Sc3CoC4 on a boron phosphide (110) substrate by ML-r2SCAN with HSE06 band edges (remark: this method failed a lab check) → n-type barrier height 1.27 eV
ZrNi on GaN(0001) by ML-r2SCAN with HSE06 band edges (remark: this method failed a lab check) → n-type barrier height 0.68 eV
Er5Si3 on Si(001), with segregated Ga by ML-r2SCAN with HSE06 band edges (remark: this method failed a lab check; 4f levels left out) → n-type barrier height 0.24 eV
VPd3 on an AlGaN2(0001) substrate by ML-r2SCAN with HSE06 band edges (remark: this method failed a lab check) → n-type barrier height 1.87 eV
ScGa on ZnSe(001) by ML-r2SCAN with HSE06 band edges (remark: this method failed a lab check) → n-type barrier height 0.77 eV
RhPb2 on SiGe(001) by ML-r2SCAN with HSE06 band edges (remark: this method failed a lab check) → n-type barrier height 0.78 eV
CaBi2 on a gallium arsenide (110) substrate by ML-r2SCAN with HSE06 band edges (remark: this method failed a lab check) → n-type barrier height 0.69 eV
zirconium monoarsenide on a silicon(110) substrate by ML-r2SCAN with HSE06 band edges (remark: this method failed a lab check) → n-type barrier height 0.36 eV
platinum silicide on a H-terminated diamond(110) substrate by ML-r2SCAN with HSE06 band edges (remark: this method failed a lab check) → n-type barrier height 4.91 eV
indium bismuthide on a silicon(100) substrate, with In segregation by ML-r2SCAN with HSE06 band edges (remark: this method failed a lab check) → n-type barrier height 0.60 eV
LaGa2 on an InAlAs2(001) substrate by ML-r2SCAN with HSE06 band edges (remark: this method failed a lab check) → n-type barrier height 0.21 eV
LaNi3 on a germanium(100) substrate by ML-r2SCAN with HSE06 band edges (remark: this method failed a lab check) → n-type barrier height 0.31 eV
hafnium carbide on a silicon(100) substrate, with Y segregation by ML-r2SCAN with HSE06 band edges (remark: this method failed a lab check) → n-type barrier height 0.27 eV
ZrPt3 on an AlGaN2(0001) substrate by ML-r2SCAN with HSE06 band edges (remark: this method failed a lab check) → n-type barrier height 2.09 eV
osmium dioxide on a zinc sulfide (110) substrate by ML-r2SCAN with HSE06 band edges (remark: this method failed a lab check) → n-type barrier height 1.98 eV
Hf4CuSi4 on a F-terminated diamond(110) substrate by ML-r2SCAN with HSE06 band edges (remark: this method failed a lab check) → n-type barrier height 0.54 eV
ZrMo2 on a β-Ga2O3(-201) substrate by ML-r2SCAN with HSE06 band edges (remark: this method failed a lab check) → n-type barrier height -0.09 eV
lanthanum hexaboride on an AlGaN2(000-1) substrate by ML-r2SCAN with HSE06 band edges (remark: this method failed a lab check) → n-type barrier height 1.85 eV
Nb3Ir on a β-Ga2O3(010) substrate by ML-r2SCAN with HSE06 band edges (remark: this method failed a lab check) → n-type barrier height 0.27 eV
IrSn2 on a germanium(111) substrate by ML-r2SCAN with HSE06 band edges (remark: this method failed a lab check) → n-type barrier height 0.70 eV
cobalt distannide on a c-BN(110) substrate by ML-r2SCAN with HSE06 band edges (remark: this method failed a lab check) → n-type barrier height 2.46 eV
lutetium monosilicide on a cadmium telluride (001) substrate by ML-r2SCAN with HSE06 band edges (remark: this method failed a lab check) → n-type barrier height 0.27 eV
ScAs on α-Ga2O3(0001) by ML-r2SCAN with HSE06 band edges (remark: this method failed a lab check) → n-type barrier height 0.41 eV
Y5Si3 on an aluminum phosphide (001) substrate by ML-r2SCAN with HSE06 band edges (remark: this method failed a lab check) → n-type barrier height 0.29 eV